Estimates for ideal, clean interfaces

ML-r²SCAN+rVV10 run on NbTe4(111) (P4/mcc)/Ni3N(0001) (P6322) interface finished: work of separation per unit area = 2.36 J/m2
ML-r²SCAN+rVV10 run on LiPb(01-12) (R-3m)/TiN(100) (Fm-3m) interface finished: work of separation per unit area = 0.9 J/m2
ML-r²SCAN+rVV10 run on Pm-3m ScAl3(110) on P-3m1 ZrTe2(0001) finished: work of separation per unit area = 0.94 J/m2
ML-r²SCAN+rVV10 run on V(110)/SrO-terminated cubic perovskite-structured SrTiO3(001) interface (remark: this method failed a lab check: a work of adhesion's change between two substrates) finished: interface separation energy = 1.44 J/m2